Surrogate-model predictions

## α-Al2O3, Sn-on-Al substitution next to substitutional Sn on the Al site
estimated HSE06 results
remark: shallow levels aren't counted
position of the +2/0 level above the VBM: 5.11 eV

## beta-Ga2O3 in C2/m, 1NN complex of one Al atom in place of a host Ga atom with one Mo atom in place of a host Ga atom
ML-HSE06 results
remark: shallow levels aren't counted
thermodynamic +1/0 level above the valence band: 3.13 eV

## tetragonal ZrO2, Nb_i [+2]
ML-estimated r2SCAN results
migration energy: 2.35 eV

## CuAu-I ordered InGaAs2, one H atom in an interstitial position and Mn substituting for In side by side, an ordered alloy
estimated HSE06 results
complex binding energy, Mn_In(-1) + H_i(+1) → Mn_In–H_i(0): 0.68 eV

## ZnTe in F-43m, diffusing N interstitials, q = +1, zinc-blende
ML-predicted r2SCAN results
energy barrier for diffusion (excluding formation): 0.78 eV

## SiC, interstitially diffusing Au [-1], 3C
ML-estimated HSE06 results
activation energy for migration: 1.88 eV

## monoclinic HfO2, nearest-neighbour pair of La at a site normally held by Hf and a single P atom replacing O
surrogate HSE06 results
remark: shallow levels aren't counted
+4/+2 ionization level above the VBM: 2.12 eV

## zinc-blende GaAs in F-43m, nearest-neighbour pair of the As_Ga substitutional defect and Ni substituting for Ga
surrogate HSE06 results
remark: shallow levels aren't counted
transition level above valence band (+1/0): 0.71 eV